Estimated by a model fitted to DFT

1. TiSi2(010) [Fddd]/tetragonal W5Si3(110) interface: ML-r2SCAN+rVV10 work of separation 3.75 J/m²
2. cubic Nb(110)/tetragonal W5Si3(101) interface: ML-r2SCAN+rVV10 work of separation 4.52 J/m²
3. P-3m1 HfTe2(0001) on Fd-3m LuIr2(111): ML-r2SCAN+rVV10 work of separation 1.4 J/m²
4. orthorhombic Nb5B6(010)/orthorhombic PbBr2(100) interface: ML-r2SCAN+rVV10 (remark: this method failed a lab check: work of separation) work of separation 1.61 J/m²
5. cubic Bi12GeO20(100)/tetragonal BaSe3(001) interface: ML-r2SCAN+rVV10 work of separation 0.46 J/m²
6. tetragonal W2B(101)/rhombohedral GaGeTe(0001) interface: ML-r2SCAN+rVV10 (remark: this method failed a lab check: work of separation) work of separation 1.48 J/m²
7. tetragonal Ti4O5(101)/cubic Nb(110) interface: ML-r2SCAN+rVV10 work of separation 3.48 J/m²
8. cubic YPd3(110)/cubic PdGa(110) interface: ML-r2SCAN+rVV10 work of separation 3.53 J/m²